Estimates, from a fitted model

# ML-estimated Debye temperature [kelvins]; ML-estimated shear modulus [GPa]
GaLa$_2$Mg$_3$ = 260, 24.6
Fe4NdSi12 = 650, 113
AsCo$_2$Sn = 320, 62
N$_3$NbTiV = 740, 165
MgNi$_{10}$P$_3$ = 400, 66
Ga$_4$Ge$_2$IrYb = 260, 41.4
Ho7Pt3 = 180, 23.7
La0.6Ce0.4Fe4As12 = 420, 88
BaPdSb = 200, 22.4
Ag$_2$MgO$_2$ = 280, 33.8
LiO$_4$Tb$_3$ = 410, 77